Surrogate-model predictions

[surrogate r2SCAN+rVV10] Pm-3m HoTl(110) on Pm-3m TbHg(110): W_sep = 2.38 J m⁻²
[surrogate r2SCAN+rVV10] P6/mmm YSi₂ (112̄0)/Pnma NiGe (101): W_sep = 2.42 J m⁻²
[surrogate r2SCAN+rVV10] P213 CoSi(100) on Pm-3m TbMg(100): W_sep = 3.2 J m⁻²
[surrogate r2SCAN+rVV10] P-3m1 HfTe2(0001) on R-3m Bi2Se3(0001) (remark: this method failed a lab check: work of separation): W_sep = 0.28 J m⁻²
[surrogate r2SCAN+rVV10] F4̄3m AlSb (110)/P6₃/mmc BaAgP (101̄0): W_sep = 0.87 J m⁻²
[surrogate r2SCAN+rVV10] Fm-3m Ir2P(111) on R-3m Ba3Nb2O8(0001) (remark: this method failed a lab check: work of separation): W_sep = 0.44 J m⁻²
[surrogate r2SCAN+rVV10] Pm-3m CsBr(100) on Pm-3m TlCl(100): W_sep = 0.35 J m⁻²
[surrogate r2SCAN+rVV10] P3̄m1 Ba₅Ta₄O₁₅ (0001)/R3̄ CrCl₃ (0001): W_sep = 0.33 J m⁻²
[surrogate r2SCAN+rVV10] Fm3̄m Pt (110)/Pm3̄m CsPbBr₃ (110) (remark: this method failed a lab check: work of separation): W_sep = 1.06 J m⁻²
[surrogate r2SCAN+rVV10] Pm3̄m Na₃OCl (100)/P4₂/mcm AgTaF₆ (001): W_sep = 1.08 J m⁻²
[surrogate r2SCAN+rVV10] Pm3̄m YZn (100)/R3̄m CsICl₂ (101̄1) (remark: this method failed a lab check: work of separation): W_sep = 2.57 J m⁻²
[surrogate r2SCAN+rVV10] Fm3̄m ScS (100)/Pm3̄m SrHg (100): W_sep = 0.91 J m⁻²
[surrogate r2SCAN+rVV10] Pm3̄m PrHg (100)/P4̄3m Cu₃TaS₄ (100) (remark: this method failed a lab check: work of separation): W_sep = 2.16 J m⁻²
[surrogate r2SCAN+rVV10] R3m NiS (101̄1)/Pm3̄m SrZrO₃ (100) (remark: this method failed a lab check: work of separation): W_sep = 0.76 J m⁻²
[surrogate r2SCAN+rVV10] CuZn (110) deposited on Mo-terminated Mo₃Si (110) (remark: this method has passed no lab check, and failed one on pairs that react): W_sep = 4.1 J m⁻²
[surrogate r2SCAN+rVV10] Pm3̄m MgPd (111)/Cmc2₁ ZrGeTe₄ (010) (remark: this method failed a lab check: work of separation): W_sep = 1.17 J m⁻²
[surrogate r2SCAN+rVV10] I4₁/amd HfSiO₄ (100)/P3₁21 Te (101̄0): W_sep = 0.33 J m⁻²
[surrogate r2SCAN+rVV10] F4̄3m LiZnN (110)/P3₂21 SiO₂ (011̄1): W_sep = 2.08 J m⁻²
[surrogate r2SCAN+rVV10] P4/mbm Mo₃B₂ (100)/I4̄2d CdSnAs₂ (100) (remark: this method failed a lab check: work of separation): W_sep = 2.25 J m⁻²
[surrogate r2SCAN+rVV10] P42/mnm TiO2(100) on Pnma NdBO3(011): W_sep = 1.01 J m⁻²
[surrogate r2SCAN+rVV10] Im-3m Nb(100) on I4/mmm Sr2ZnN2(001) (remark: this method failed a lab check: work of separation): W_sep = 2.27 J m⁻²
[surrogate r2SCAN+rVV10] C2/m CuAl (001)/I4̄2d MgSiAs₂ (100) (remark: this method failed a lab check: work of separation): W_sep = 1.58 J m⁻²
[surrogate r2SCAN+rVV10] P63/mmc Co(10-10) on P6/mmm ZrB2(11-20): W_sep = 3.71 J m⁻²
[surrogate r2SCAN+rVV10] Ba (110) deposited on zinc blende-type SiC (110) (remark: this method failed its lab check): W_sep = 2.03 J m⁻²
[surrogate r2SCAN+rVV10] NiAl(110) on Sc-ended ScB2(0001) (aluminium diboride structure) (remark: this method has passed no lab check, and failed one on pairs that react): W_sep = 3.26 J m⁻²
[surrogate r2SCAN+rVV10] P6₃/mmc Ti₃SiC₂ (0001)/F4̄3m GaAs (111)B (remark: this method failed a lab check: work of separation): W_sep = 3.67 J m⁻²
[surrogate r2SCAN+rVV10] C2/m Al₂O₃ (100)/I4/mmm BaO₂ (110): W_sep = 0.77 J m⁻²
[surrogate r2SCAN+rVV10] I4/mmm Pa (101)/F4̄3m InAs (110) (remark: this method failed a lab check: work of separation): W_sep = 2.18 J m⁻²
[surrogate r2SCAN+rVV10] Cmcm YGe (001)/P4₂/mnm MoO₂ (101): W_sep = 2.1 J m⁻²
[surrogate r2SCAN+rVV10] P4̄m2 AlInAs₂ (100) [zincblende (110)]/P4̄3m Cu₃TaTe₄ (100): W_sep = 0.47 J m⁻²
[surrogate r2SCAN+rVV10] Fm3̄m MgS (100)/Cmcm NaAlF₄ (010): W_sep = 0.33 J m⁻²
[surrogate r2SCAN+rVV10] P1̄ HfZrO₄ (001) [baddeleyite (001)]/Pnma YAlO₃ (100): W_sep = 2.26 J m⁻²